A machine-learned model estimated all of the following values to approximate the stated functional; they are not calculations or measurements. Some random noise has been added.

Within the ML-predicted r2SCAN approximation, the segregation energy (best interface site versus semiconductor bulk, negative values favour pile-up) for Zr at an interstitial site at the buried interface of K (bcc)-covered Si(111) (remark: an idealized interface) takes the value -1.6 eV.
The ML-predicted r2SCAN number for the relaxed adhesion energy (work per area to split the interface, minimized over which surface keeps the impurity) of an interface holding Cl at a dose of 2.0e14 cm^-2 between Pt(001) and RuO2(110) (rutile structure) (remark: not checked against measurements) is 0.6 J/m².
Within the ML-predicted r2SCAN approximation, the segregation energy (best interface site versus semiconductor bulk, negative values favour pile-up) for the V2B3 (relaxed from COD 1510956)/Si(001) interface with interstitial H (remark: an idealized interface) takes the value -1.1 eV.
With exchange and correlation described by ML-predicted HSE06, the pair binding energy (energy of the isolated neutral defects minus that of the neutral pair) for a complex of the Co_Si substitutional defect and Cd on a host lattice site at nearest-neighbour separation in Si is about 0.17 eV.
In this work, the pair dissociation energy (energy needed to split the neutral pair into isolated neutral defects) for interstitial Na and a single Bi atom replacing C on neighbouring sites in 4H-SiC at the ML-predicted HSE06 level is about 0.3 eV.
ML-predicted r2SCAN+rVV10 | Cu(111) deposited over B at 8.8 atoms per nm² on CaO(001) (rock salt structure) (remark: this method failed a lab check: a work of adhesion's change between two substrates) | work of separation (relaxed separated slabs minus the joined interface, per unit area, with the impurity on its preferred side) | about 1.9 J/m²
Applied to the nearest-neighbour pair of Ru on the Al sublattice and a single Li interstitial in LaAlO3, ML-predicted HSE06 gives the binding energy (separated minus paired, all defects neutral) as 1.1 eV.
This section concerns the Pd interstitial at the Si(001) face beneath a layer of amorphous Zr0.7La0.3O1.85 (remark: an idealized interface; a learned potential made the glass), whose dopant segregation energy in ML-predicted r2SCAN is -0.4 eV.
Going by ML-predicted r2SCAN, the segregation energy (best interface site versus semiconductor bulk, negative values favour pile-up) for a substitutional Zn atom at the buried interface of EuSi2-covered Si(110) (remark: an idealized interface) should be -2.08 eV.
For an interstitial Na atom at the interface between ZrSi2 and Ge(110) (remark: an idealized interface), we find the ML-predicted r2SCAN segregation energy per atom (most stable interface position minus a position inside the semiconductor) to be about -0.6 eV.
The ML-predicted r2SCAN data give the interfacial dopant segregation energy for the ZrCu5/Si(111) heterointerface hosting a substitutional Sb atom (remark: an idealized interface) as about -0.66 eV.
Checked the ML-predicted r2SCAN dopant segregation energy (best interface site relative to the semiconductor interior, negative if the interface is preferred) for an interstitial F atom at the interface between Mo3Ge and Si(111) (remark: an idealized interface) and got -1.4 eV.
The ML-predicted HSE06 data give the pair stabilization energy (energy saved by combining two neutral defects into a neutral complex) for monolayer WSe2 with an added Nb atom on top of the layer sitting right next to a single F adatom as 3.5 eV.
